# Values estimated by a neural network for materials that may not exist (not simulated directly)

When a-Si0.65La0.35O1.691N0.089 is calculated with ML-r2SCAN (remark: a learned potential made the glass), the ΔE_f is -3.11 eV atom⁻¹.
When F-43m GaAs(110) on P63/mmc MoTe2(0001) is calculated with ML-r²SCAN+rVV10 (remark: this method failed a lab check), the interfacial work of separation is 0.27 J m-2.